ZnNiF4(110) slab (Cmmm, no. 65), from the bulk band edges; ML-DFT-HSE06; ionization potential (IP) 9.71 eV